Values estimated by a neural network for known or invented materials.

With ML-r²SCAN, we obtain for Ru<sub>2</sub>ZrP<sub>2</sub> (I4/mmm, no. 139) a G of 109 GPa.

Calculations on MgLi<sub>2</sub>SiTe<sub>4</sub> (C2/m, no. 12) with ML-r²SCAN+rVV10 yield a G of 12.6 GPa.

With ML-r²SCAN, we obtain for LaGaO2S (P4mm) a G of 53 GPa.

With ML-r²SCAN, we obtain for Rh<sub>2</sub>BeO<sub>4</sub> (Fd-3m, no. 227) a G of 87 GPa.

With ML-r²SCAN+U, we obtain for PbBiCrTiO6 (R3) a G of 70 GPa.

Calculations on InSr (Pm-3m, no. 221) with ML-r²SCAN yield a G of 19.0 GPa.

With ML-GGA-PBEsol, we obtain for OsFeLu (P4<sub>2</sub>/mmc, no. 131) a G of 57 GPa.

With ML-r²SCAN, we obtain for Y<sub>2</sub>SiO<sub>4</sub>Te (Pmn2<sub>1</sub>, no. 31) a G of 51 GPa.

Calculations on Hf<sub>3</sub>Sr<sub>2</sub>O<sub>8</sub> (C2/m, no. 12) with ML-r²SCAN yield a G of 51 GPa.

Calculations on SbV<sub>3</sub>O<sub>9</sub> (Cc, no. 9) with ML-r²SCAN+U+rVV10 yield a G of 15.4 GPa.

Calculations on Ni<sub>4</sub>LaCaSi<sub>4</sub> (Cmmm, no. 65) with ML-r²SCAN yield a G of 62 GPa.

Calculations on MgLa<sub>2</sub>P<sub>2</sub> (P4/mbm, no. 127) with ML-r²SCAN yield a G of 45.3 GPa.

With ML-r²SCAN, we obtain for Ni<sub>2</sub>LaGe<sub>3</sub> (I4/mmm, no. 139) a G of 58 GPa.

With ML-r²SCAN, we obtain for Ga3Ag6Sn2F23 (Cm) a G of 12.6 GPa.

Calculations on Ta<sub>5</sub>Na<sub>7</sub>S<sub>12</sub> (P-1, no. 2) with ML-r²SCAN yield a G of 36.7 GPa.

Calculations on Co<sub>2</sub>VTaSi<sub>2</sub> (Pmn2<sub>1</sub>, no. 31) with ML-r²SCAN yield a G of 131 GPa.

Calculations on Al<sub>2</sub>InAgTe<sub>2</sub>S<sub>2</sub> (C2, no. 5) with ML-r²SCAN+rVV10 yield a G of 16.0 GPa.

Calculations on NaSbTe<sub>3</sub> (R-3m, no. 166) with ML-r²SCAN+rVV10 yield a G of 11.4 GPa.

With ML-r²SCAN, we obtain for Pt<sub>4</sub>AgYGe<sub>2</sub> (R-3m, no. 166) a G of 32.2 GPa.

With ML-r²SCAN+rVV10, we obtain for CdMg<sub>2</sub>S<sub>3</sub> (Cc, no. 9) a G of 19.0 GPa.

With ML-r²SCAN, we obtain for In<sub>2</sub>Rh<sub>3</sub>La (P6/mmm, no. 191) a G of 59 GPa.

Calculations on In<sub>5</sub>MgY<sub>4</sub> (P4/mmm, no. 123) with ML-r²SCAN yield a G of 26.0 GPa.

With ML-r²SCAN, we obtain for La2Ni3CuGa4 (P-4m2) a G of 25.1 GPa.

With ML-r²SCAN, we obtain for GaPt4Mo3O8 (R-3m) a G of 68 GPa.